Machine-learning estimates, not calculations

| crystal | method | remark | ideal work of separation (W_sep) [J/m^2] |
|---|---|---|---|
| Ni(100) grown on K2PdCl6(100) | ML-r2SCAN+rVV10 | this method failed a lab check: work of separation | 0.7 |